According to ML-r2SCAN+rVV10, the CdSnAs₂ (101)/K₂PtS₂ (011) interface (remark: this method failed a lab check) has a work of separation of 0.4 J/m².
According to ML-r2SCAN+rVV10, P63/mmc Ti3SiC2(0001) on Fd-3m Sn(100) (remark: this method failed a lab check) has a work of separation of 3.1 J/m².
According to ML-r2SCAN+rVV10, P-62m Pd2Si(10-10) on P-3m1 BaMg2Sb2(10-11) (remark: this method failed a lab check) has a work of separation of 1.4 J/m².
At the ML-r2SCAN+rVV10 level, the ZnWO₄ (010)/Mo₂N (001) interface (remark: this method failed a lab check) shows a work of separation of 2.0 J/m².
According to ML-r2SCAN+rVV10, the Au (111)/Ag₂SiO₃ (001) interface (remark: this method failed a lab check) has a work of separation of 1.4 J/m².
According to ML-r2SCAN+rVV10, the Ca₄Al₆O₁₃ (100)/Cu₂ZnGeTe₄ (001) interface (remark: this method failed a lab check) has a work of separation of 0.8 J/m².
At the ML-r2SCAN+rVV10 level, the TaO₂ (100)/PbS (100) interface (remark: this method failed a lab check) shows a work of separation of 0.5 J/m².
According to ML-r2SCAN+rVV10, the Pd₅B₂ (111̄)/InSb (110) interface (remark: this method failed a lab check) has a work of separation of 1.9 J/m².
At the ML-r2SCAN+rVV10 level, the Cr₃C₂ (001)/HfMo₂ (100) interface (remark: this method failed a lab check) shows a work of separation of 4.9 J/m².
According to ML-r2SCAN+rVV10, Pm-3m NbIr3(111) on F-43m BN(110) (remark: this method failed a lab check) has a work of separation of 2.4 J/m².
At the ML-r2SCAN+rVV10 level, the V₃B₄ (001)/BaAl₂O₄ (0001) interface (remark: this method failed a lab check) shows a work of separation of 2.3 J/m².
According to ML-r2SCAN+rVV10, the Ca (100)/Al (100) interface (remark: this method failed a lab check) has a work of separation of 1.7 J/m².